Estimates from a network trained on simulations for real and hypothetical materials:

ML-r²SCAN gives the (001) surface of Fe3H2Ru3O12 (space group Pmn21) a surface energy γ of 1.13 J/m².
ML-HSE06 + SOC predicts that Si0.09375Ge0.90625/ZnSe0.8125Te0.1875 on GaAs(110) (remark: this method failed a lab check) has a valence band offset of Si$_{0.09375}$Ge$_{0.90625}$ with respect to ZnSe$_{0.8125}$Te$_{0.1875}$ of 1.17 eV.
ML-r²SCAN gives Er$_{3}$Hf$_{2}$Ga$_{14}$Cu$_{3}$B$_{3}$ (space group I4/mmm) a resistivity ρ at 300 K of 29.4 μΩ cm.
ML-r2SCAN+rVV10 with HSE06 band edges gives a film of indium monoselenide (0001) (P6$_{3}$/mmc) on rhombohedral barium hexafluorotitanate (10$\bar{1}$0) a valence band offset of InSe with respect to BaTiF$_{6}$ of 4.93 eV.
ML-r2SCAN+rVV10 predicts that Ba3RhZn (space group R-3m) has a free-carrier plasma frequency of 2.40 eV.
ML-r²SCAN gives monoclinic TmFe2Co12B7 (space group C2/m, no. 12) a free-carrier plasma frequency of 2.56 eV.
ML-r2SCAN+rVV10 predicts that BaPuMg3SeS5 (space group C2/c) (at 300 K) has an isotopically pure lattice thermal conductivity of 1.91 W m-1 K-1.
ML-r2SCAN+rVV10 with HSE06 band edges predicts that a film of cubic palladium(100) on cubic calcium pyrotantalate (110) (remark: this method failed a lab check) has a Φ$_{Bn}$ of 2.05 eV.
ML-LDA predicts that the (101) surface of Zr$_{2}$Ge (space group I4/mcm) has a work function Φ of 3.60 eV.
ML-r²SCAN gives La$_{6}$MgCu$_{2}$ (space group Immm) a bulk modulus of 33.3 GPa.
ML-HSE06 predicts that Hg$_{5}$Mn$_{3}$S$_{8}$ (space group Pmmn) has an estimated band-gap energy of 1.14 eV.
ML-r²SCAN gives non-crystalline B$_{23}$Co$_{19}$Fe$_{49}$Ta$_{9}$ (remark: a learned potential made the glass; the modulus is about 15% above a fully relaxed glass's) an E-modulus of 186 GPa.
ML-r²SCAN predicts that the nickel monosilicide/β-Ga$_{2}$O$_{3}$(100) interface has an interface energy per unit area of 0.35 J/m².
ML-HSE06 gives CaC$_{2}$O$_{5}$ (space group Pna2$_{1}$) a total (electronic + ionic) dielectric constant of 5.81.
ML-r2SCAN with HSE06 band edges gives the Pt interstitial in boron oxide (B$_{2}$O$_{3}$) (space group Cmc2$_{1}$) (under the most favorable growth conditions for the defect) (remark: further charges may be stable) a defect formation energy at mid-gap of 7.18 eV.
ML-HSE06 predicts that MnCo2Pt6 (space group C2/m) has an estimated band-gap energy of 0.00 eV.
ML-r2SCAN+rVV10 predicts that ML palladium disulfide contacted by zinc(10$\bar{1}$0) has an unrelaxed interfacial cleavage energy of 0.44 J/m².
ML-r2SCAN with HSE06 band edges gives the Zr$_{5}$Si$_{3}$/β-Ga$_{2}$O$_{3}$(001) interface (remark: this method failed a lab check) a Φ$_{Bn}$ of -0.04 eV.
ML-LDA predicts that the (0001) surface of RbMgZr$_{12}$Ga$_{10}$ (space group P$\bar{3}$m1) has a surface energy γ of 0.28 J/m².
ML-r²SCAN predicts that the a-SiO$_{2}$/a-HfO$_{2}$ heterostructure with a ternary oxide interlayer of 75 cation% Th and 25 cation% Ca (remark: a learned potential made the glass; this method failed a lab check; the HfO2 is largely crystalline) has a ΔVt of -0.536 V.
ML-r2SCAN+U gives Tl2Ba2ZnCu2O8 (space group I4/mmm) an estimated band-gap energy of 0.17 eV.
ML-r2SCAN+rVV10 predicts that ML zirconium disulfide contacted by Td-WTe$_{2}$ has an unrelaxed interfacial cleavage energy of 0.27 J/m².
an ML model of a dielectric-dependent hybrid + SOC predicts that β-Al1.25In0.5Ga0.25O3/β-Al1.25Ga0.75O3 on β-Ga2O3(−201) (remark: this method failed a lab check) has a valence band offset of β-Al$_{1.25}$In$_{0.5}$Ga$_{0.25}$O$_{3}$ with respect to β-Al$_{1.25}$Ga$_{0.75}$O$_{3}$ of 0.39 eV.
ML-r²SCAN gives glassy B$_{42}$Hf$_{14}$Mo$_{44}$ (remark: a learned potential made the glass) an energy of formation of -0.21 eV/atom.